Predictions of a model fitted to DFT for known or invented materials (not calculations)

- B1 Be9 N1 O9 (No. 25), (0 2 1) surface plane, from the bulk band edges: ML-r2SCAN ionisation energy 6.7 eV
- As3 Ca2 Cu1 Zn2 (No. 194), T = 300 K: ML-r2SCAN isotopically pure lattice thermal conductivity 4 W/(m K)
- Ba4Mn3O10 (Cmce), (100) surface: ML-r²SCAN+U surface formation energy 1.0 J m-2
- aluminum diboride (10-12) with a monoclinic molybdenum dioxide (10-1) overlayer: ML-r²SCAN+rVV10 (remark: this method failed a lab check) work of separation per unit area 2.3 J m-2
- Bi1 Mg2 Ra1 Sb1 (No. 156), T = 300 K: ML-r²SCAN+rVV10 isotopically pure lattice thermal conductivity 4 W/(m K)
- P1 Sb2 Sc6 Se1 (No. 14): ML-r²SCAN+rVV10 predicted E_gap 0.0 eV
- Mg3 N4 W1 (No. 31), point defect N_i: ML-r²SCAN with HSE06 band edges (remark: further charges may be stable) transition level ε(0/−) measured from the VBM 2.8 eV
- Be17 Y2 (No. 194): ML-r2SCAN bulk modulus B_0 108 GPa